crystal; symmetry; method; predicted band gap [eV]
Y3ScSe4; Cmmm; ML-HSE06; 0.00